ML-r2SCAN predicts that ZnGaSiPt2 (P-4) has a bulk modulus of 153 GPa.